Crystal, Space group, Functional, Remark, Result
bilayer HfNF, -, ML-r2SCAN+rVV10, this method failed a lab check, interlayer separation energy 0.400 J/m2
iron osmium telluride (FeOsTe4), No. 10, ML-HSE06, -, estimated band gap 0.97 eV